Short answer: ML-estimated thermal expansion coefficient of HAlSiO₄ is 5.2 10⁻⁶ K⁻¹.